Machine-learning estimates, not calculations

With ML-estimated HSE06, we obtain for an empty O lattice site next to the Cu interstitial in bixbyite In2O3 an energy gain upon v_O(+2) + Cu_i(+2) → v_O–Cu_i(+4) of -1.16 eV.

Calculations on substitutional oxygen on the nitrogen sublattice beside substitutional manganese on the silicon sublattice in β-Si3N4 in P63/m with ML-predicted HSE06 yield a binding energy of the neutral pair of 3.6 eV.

With ML-predicted HSE06, we obtain for the In_Ga-Mo_Ga complex in β-Ga2O3 a charge-neutral pair binding energy of 0 eV.

With ML-estimated HSE06, we obtain for the nearest-neighbour configuration of an extra Be atom between lattice sites and Ta on the Hf sublattice in o-HfO2 in Pca21 an equilibrium binding energy at the conduction band's bottom of -0.13 eV.